ML-r2SCAN+rVV10 predicts that an Au(110) contact to ML PdS2 has a work per unit area to rigidly separate the interface of 0.85 J/m2.

ML-r2SCAN+rVV10 with HSE06 band edges gives MoSi2(101) on a NaHF2(01-12) substrate (remark: this method failed a lab check) an n-type Schottky barrier height of 3.39 eV.

ML-r²SCAN gives a pair of Zn_Ge and Ge_Zn antisite defects in ZnGeSiO5 [P2/c] (charge: 0) a formation energy of a pair of neighbouring anti-site defects of 1.68 eV.

ML-r2SCAN+rVV10 with HSE06 band edges predicts that Pt2Te3(0001) on a KNdS2(10-14) substrate (remark: this method failed a lab check; 4f levels left out) has an n-type Schottky barrier height of 1.94 eV.

ML-r2SCAN with HSE06 band edges predicts that the N_O defect in BaV2TeO8 [P21/c] (in the growth environment that most promotes this defect) (remark: further charges may be stable) has a formation energy with the Fermi level at midgap of 3.38 eV.

ML-r²SCAN predicts that Sb2TeS2 [C2/m] (at 300 K) has a lattice thermal conductivity κ_pure of isotopically pure material of 1.01 W m-1 K-1.

ML-r2SCAN+rVV10 gives Rb2NaGaAs2 [Ibam] (remark: without LO-TO splitting) a highest Γ-point phonon frequency of 229 cm-1.

ML-r²SCAN gives ThMnP [Pnma] an average linear thermal expansion coefficient at 300 K of 10.5 10⁻⁶/K.

ML-r2SCAN+rVV10 predicts that In2CoSnBIr2 [P-62m] has a plasma frequency of 3.36 eV.

ML-HSE06 gives BaPd2BiP [P21/m] an estimated band gap of 0.00 eV.

ML-r2SCAN+rVV10 predicts that Na(110) on top of Cu2O(110) (remark: this method failed a lab check) has a work of separation (WoS) of 1.56 J/m2.

ML-r2SCAN+rVV10 predicts that bilayer Cr3S4 (remark: this method failed a lab check) has a reversible work of separation per unit interface area of 0.366 J/m2.